Neural-network predictions for possibly hypothetical materials:

- Na2PdCr2S6 in C2/m, Cr and Pd on each other's sites, charge: 0: ML-DFT (r2SCAN) energy to exchange two nearby atoms 0.29 eV
- La8FeNi2 in C2/m, Fe and La on each other's sites, charge: 0: ML-DFT (r2SCAN) energy to exchange two nearby atoms 2.36 eV
- NbAu₄ in C222₁, Au–Nb antisite pair, charge: 0: ML-DFT (r2SCAN) energy to exchange two nearby atoms 1.33 eV
- Ir₆Sn₅Bi in P6̄2m, Bi–Ir antisite pair, charge: 0: ML-DFT (r2SCAN) energy to exchange two nearby atoms 2.58 eV